Machine-learning estimates:

We ran ML-DFT-r2SCAN on IrF4 (space group Fdd2) and found that its highest longitudinal phonon frequency at gamma is 686 cm-1.
When the (0001) surface of LiSr3OsO6 (space group R-3c) (from the bulk band edges) is calculated with ML-DFT-r2SCAN, the electron affinity is 1.7 eV.